Surrogate-model predictions

| Crystal | Space group | System | Theory | Remark | Result |
|---|---|---|---|---|---|
| wurtzite ZnO | P63mc | Ga on Zn's site next to Te on O's site | surrogate HSE06 | - | association energy (positive = bound) for neutral pair from neutral constituents 0.05 eV |
| diamond-cubic germanium | #227 | chlorine–hydrogen defect pair (Cl_{i}–H_{i}) | ML-estimated HSE06 | - | association energy (positive = bound) for neutral pair from neutral constituents 1.8 eV |
| hexagonal gallium mononitride | - | calcium–chlorine defect pair (Ca_{Ga}–Cl_{i}) | estimated HSE06 | - | association energy (positive = bound) for neutral pair from neutral constituents 2.92 eV |
| wurtzite aluminium nitride | #186 | strontium–zirconium defect pair (Sr_{Al}–Zr_{Al}) | ML-HSE06 | shallow levels aren't counted | E(-/2-) - E_VBM 5.6 eV |